A fitted model's guesses (not simulated directly)

When La at the Ba position in ordered Ba0.8Sr0.2O (I4/m) is calculated with ML-DD-RSH-CAM (remark: further charges may be stable), the transition level above valence band (+1/0) is 4.82 eV.